Machine-learning estimates, not calculations

{"formula": "hexagonal Ru7B3(0001)/orthorhombic Nb3B4(001) interface", "xc": "surrogate r2SCAN+rVV10", "work of separation per unit area [J m⁻²]": 5.33}
{"formula": "orthorhombic Zr3AlN(010)/cubic Ca(111) interface", "xc": "surrogate r2SCAN+rVV10", "work of separation per unit area [J m⁻²]": 1.99}